Surrogate-model predictions

Formula	Functional	Work of separation per unit area [J/m^2]
gadolinium orthogallate (001)/scandium nitride (100)	surrogate r2SCAN+rVV10	1.28
P6/mmm YB2(10-11) on Fm-3m CoSi2(110)	surrogate r2SCAN+rVV10	2.97
technetium(0001)/LaMg(111)	surrogate r2SCAN+rVV10	2.95
tetrairon nitride (111)/lithium(110)	surrogate r2SCAN+rVV10	2.33